Rough figures, taken from calculations and perturbed at random

corundum aluminum oxide (space group R-3c), Mo hopping between interstitial positions, q=+3, unpaired electrons: 3 by approximate r2SCAN (remark: 1 of the search's elastic bands or relaxations gave no result, which could hide a lower path) -> migration barrier (along [0 0 1]) 3.46 eV